compound; theory; remark; n-type Schottky barrier height [eV]
TiCu2Al on O-terminated diamond(111); ML-r2SCAN with HSE06 band edges; this method failed a lab check; 3.3
interface between NbO and Si (001); ML-r2SCAN with HSE06 band edges; this method failed a lab check; 0.4
interface between LaZn₅ and O-terminated diamond (001); ML-r2SCAN with HSE06 band edges; this method failed a lab check; 3.8
Mo3Ga on Si(001), with segregated Au; ML-r2SCAN with HSE06 band edges; this method failed a lab check; 0.6
TaMoN on β-Ga2O3(100); ML-r2SCAN with HSE06 band edges; this method failed a lab check; 0.3
interface between NbPd₃ and 4H-SiC (0001); ML-r2SCAN with HSE06 band edges; this method failed a lab check; 1.6
interface between ZrGe₂ and F-terminated diamond (001); ML-r2SCAN with HSE06 band edges; this method failed a lab check; 0.5
Cu2Sb on AlGaN2(0001); ML-r2SCAN with HSE06 band edges; this method failed a lab check; 1.6
interface between Mo₂C and SiGe (001); ML-r2SCAN with HSE06 band edges; this method failed a lab check; 0.7
ZrCu5 on Ge(110); ML-r2SCAN with HSE06 band edges; this method failed a lab check; 0.4
interface between VRh₃ and diamond (110); ML-r2SCAN with HSE06 band edges; this method failed a lab check; 4.3
interface between ScAu and 3C-SiC (110); ML-r2SCAN with HSE06 band edges; this method failed a lab check; 0.6
ErSi on InAlAs2(001); ML-r2SCAN with HSE06 band edges; "this method failed a lab check; 4f levels left out"; 0.3
HfSi2 on AlGaN2(0001); ML-r2SCAN with HSE06 band edges; this method failed a lab check; 0.9
interface between AuSb₂ and β-Ga₂O₃ (100); ML-r2SCAN with HSE06 band edges; this method failed a lab check; 0.8
interface between ZrCr₂ and H-terminated diamond (110); ML-r2SCAN with HSE06 band edges; this method failed a lab check; 4.1